Rough figures, taken from calculations and perturbed at random

| crystal | case | theory | complex binding energy for Ga(Al)⁰ + N(O)⁺³ -> (Ga(Al)–N(O))⁺³ (> 0 is attractive) [eV] |
|---|---|---|---|
| α-Al2O3 | gallium-nitrogen pair (GaAl–NO) | approximate HSE06 | -0.15 |